Rough figures, taken from calculations and perturbed at random

crystal	symmetry	case	method	remark	result
zinc-blende GaSb	F-43m	Te on Sb's site next to a vacancy of Sb	approximate DFT-HSE06	Te_Sb–v_Sb(0) can rearrange into a lower defect; the host may rearrange around Te_Sb–v_Sb(0); Te_Sb–v_Sb can rearrange into a lower defect	(2-/0) CTL below the CBM 0.2 eV
cubic Y2O3	Ia-3	N on O's site next to N on O's site	approximate DFT-HSE06	-	(2-/+) CTL below the CBM 2.5 eV
alpha-quartz SiO2	P3221	C on O's site next to interstitial Cu	approximate DFT-HSE06	-	(+/2+) CTL below the CBM 7.34 eV
sinoite (disilicon dinitride oxide)	-	nearest-neighbor P_{Si}–Hᵢ pair	approximate DFT-HSE06	P_Si–H_i(+2) is lower with its parts further apart	(0/2+) CTL below the CBM 4.69 eV
CaF₂ (calcium fluoride)	Fm-3m	nearest-neighbor Y_{Ca}–V_{Ca} pair	approximate DFT-HSE06	the host may rearrange around Y_Ca–v_Ca(-3); at or just beyond a band edge in HSE06	(3-/-) CTL below the CBM 0.26 eV
hexagonal La2O3	P-3m1	N on O's site next to interstitial H	approximate DFT-HSE06	the host may rearrange around N_O–H_i(+2)	(0/2+) CTL below the CBM 3.97 eV
ferroelectric orthorhombic hafnia	-	nearest-neighbor Mg_{Hf}–Si_{Hf} pair	approximate DFT-HSE06	the host may rearrange around Mg_Hf–Si_Hf(0)	(2-/0) CTL below the CBM 4.03 eV
MgO	Fm-3m	F on O's site next to interstitial H	approximate DFT-HSE06	-	(0/2+) CTL below the CBM 2.51 eV
monoclinic gallium(III) oxide	-	point defect Ca_{Ga}	approximate DFT-HSE06	-	(-/0) CTL below the CBM 3.05 eV
diamond cubic silicon	Fd-3m	nearest-neighbor Pd_{Si}–Hᵢ pair	approximate DFT-HSE06	-	(0/+) CTL below the CBM 1.45 eV
α-gallium nitride	-	nearest-neighbor C_{N}–Zn_{Ga} pair	approximate DFT-HSE06	-	(-/4+) CTL below the CBM 1.76 eV
HfSiO₄ (hafnium silicate)	I4₁/amd	nearest-neighbor Si_{Hf}–Hᵢ pair	approximate DFT-HSE06	some electrons of Si_Hf–H_i(-3) may be the host's own	(3-/-) CTL below the CBM 0.28 eV
ZrSiO4	I41/amd	F on O's site	approximate DFT-HSE06	the host may rearrange around F_O(-1)	(-/+) CTL below the CBM 0.57 eV
ceria (cerium dioxide)	Fm-3m	point defect Sc_{Ce}	approximate DFT-HSE06	the host may rearrange around Sc_Ce(+1); the host may rearrange around Sc_Ce(+2)	(+/2+) CTL below the CBM 2.95 eV
sapphire (aluminum oxide)	-	nearest-neighbor Cl_{O}–Zn_{Al} pair	approximate DFT-HSE06	at or just beyond a band edge in HSE06	(2-/0) CTL below the CBM -0.34 eV